Estimates from a network trained on simulations for possibly hypothetical materials (not simulated directly)

When monoclinic C7H8ClN3O4 (space group No. 9) is calculated with ML-DFT-HSE06, the estimated band gap is 3.7 eV.
We ran an ML model of the study of adsorption in HSE06 (starting from r2SCAN's structures) on rhombohedral Ga6B (01-12) (space group No. 166) and found that its adsorption energy of H by HSE06 is -0.1 eV.
When N on Te's site in HgZn2Te2Se (space group P63/m) is calculated with ML-DFT-HSE06 (remark: further charges may be stable), the transition level above valence band (0/-1) is 0.0 eV.
When Na2Cd(CO3)2 (space group R-3m) is calculated with ML-DFT-r2SCAN, the electronic permittivity is 2.6.
When AlInP2(100) [zincblende (110)] with a NdPdBi(110) overlayer is calculated with ML-r2SCAN+rVV10 with HSE06 band edges (remark: 4f levels left out), the valence offset (film less substrate) is 1.3 eV.
When Ba3ZnGaGeF15 (space group P21) is calculated with ML-DFT-HSE06, the estimated band gap is 7.6 eV.
We ran ML-DFT-HSE06 on the (101) surface of Ra2GeO4 (space group Pnma) (from the bulk band edges) and found that its ionization potential is 5.9 eV.
We ran ML-DFT-r2SCAN on monoclinic SrCaBiTaO6 (space group No. 4) and found that its formation energy is -2.8 eV/atom.